{"compound": "InCdLa", "space_group": "C2/m", "method": "ML-r2SCAN meta-GGA", "intrinsic resistivity at 300 K [μΩ-cm]": 60}
{"compound": "CuTi5Sb3", "space_group": "P63/mcm", "method": "ML-r2SCAN meta-GGA", "intrinsic resistivity at 300 K [μΩ-cm]": 56}